Machine-learning estimates, not calculations

[ML-estimated r2SCAN+rVV10] ScB₁₂ (100)/Gd₂BiO₂ (001) junction: interfacial work of separation = 3.11 J m⁻²
[ML-estimated r2SCAN+rVV10] MoP (101̄1)/CuCl (110) junction (remark: this method failed a lab check: work of separation): interfacial work of separation = 1.39 J m⁻²
[ML-estimated r2SCAN+rVV10] P6/mmm LaCu2(0001) on F-43m ZnS(111)B (remark: this method failed a lab check: work of separation): interfacial work of separation = 1.84 J m⁻²
[ML-estimated r2SCAN+rVV10] ThSe (100)/LaAsTe (101) junction (remark: this method failed a lab check: work of separation): interfacial work of separation = 0.89 J m⁻²
[ML-estimated r2SCAN+rVV10] P4/nmm PbClF(001) on P4/nmm SrHCl(001): interfacial work of separation = 0.59 J m⁻²
[ML-estimated r2SCAN+rVV10] TiAl (101)/ZrSi (210) (FeB type) interface (remark: this method has passed no lab check, and failed one on pairs that react): interfacial work of separation = 3.1 J m⁻²
[ML-estimated r2SCAN+rVV10] Tl (0001)/Ti-terminated Ti₂GaC (0001) (211 MAX type) interface (remark: this method has passed no lab check, and failed one on pairs that react): interfacial work of separation = 2.4 J m⁻²
[ML-estimated r2SCAN+rVV10] Cs₂GeF₆ (111)/Cu₂O (111) junction: interfacial work of separation = 0.24 J m⁻²
[ML-estimated r2SCAN+rVV10] Ar (100)/MgO (100) junction: interfacial work of separation = 0.16 J m⁻²
[ML-estimated r2SCAN+rVV10] PtSe₂ (0001)/Co₂MnSn (111) junction: interfacial work of separation = 1.95 J m⁻²
[ML-estimated r2SCAN+rVV10] Rh (001)/B-terminated W₂B (001) (CuAl2 type) interface (remark: this method has passed no lab check, and failed one on pairs that react): interfacial work of separation = 5.36 J m⁻²
[ML-estimated r2SCAN+rVV10] P63/mmc Zr(0001) on I4/mcm Ir3Si(001): interfacial work of separation = 5.95 J m⁻²
[ML-estimated r2SCAN+rVV10] TiH₂ (101)/Nb₅Se₄ (110) junction: interfacial work of separation = 1.32 J m⁻²
[ML-estimated r2SCAN+rVV10] RuAl (110)/TeO₂ (101) (paratellurite type) interface (remark: this method failed a lab check: a work of adhesion's change between two substrates): interfacial work of separation = 1.25 J m⁻²
[ML-estimated r2SCAN+rVV10] Ta₂C (011̄1)/Cu₂GeTe₃ (101) junction: interfacial work of separation = 2.16 J m⁻²
[ML-estimated r2SCAN+rVV10] Cmmm Ta5B6(010) on Pm-3m LaZn(110): interfacial work of separation = 3.34 J m⁻²
[ML-estimated r2SCAN+rVV10] RbNdSe₂ (101̄4)/BP (110) junction: interfacial work of separation = 0.7 J m⁻²
[ML-estimated r2SCAN+rVV10] Cu (001)/ReO₃ (110) (rhenium trioxide type) interface (remark: this method has passed no lab check, and failed one on pairs that react): interfacial work of separation = 1.06 J m⁻²
[ML-estimated r2SCAN+rVV10] P63/mmc Ru(10-11) on Pm-3m TmAu(110): interfacial work of separation = 3.94 J m⁻²
[ML-estimated r2SCAN+rVV10] TbMg (100)/NiSb (101̄0) junction: interfacial work of separation = 2.77 J m⁻²
[ML-estimated r2SCAN+rVV10] Pt (100)/TbMg (111) junction: interfacial work of separation = 4.7 J m⁻²
[ML-estimated r2SCAN+rVV10] TiW (111) [bcc (111)]/LuMg (111) junction: interfacial work of separation = 3.48 J m⁻²
[ML-estimated r2SCAN+rVV10] ScPt₃ (100)/LiI (100) junction (remark: this method failed a lab check: work of separation): interfacial work of separation = 0.92 J m⁻²
[ML-estimated r2SCAN+rVV10] I4/mcm Nb5Si3(101) on Cmc21 Ge2ON2(110) (remark: this method failed a lab check: work of separation): interfacial work of separation = 3.28 J m⁻²